Estimated by a model fitted to DFT

Formula  Theory  Remark  Interfacial work of separation [J m⁻²]
Pnma IrSi (010) on an I41/a SrMoO4 (101) substrate  ML-estimated r2SCAN+rVV10  this method failed a lab check: work of separation  0.9
I4/m Nb4N5(001) on I4/mmm SrO2(001)  ML-estimated r2SCAN+rVV10  this method failed a lab check: work of separation  1.87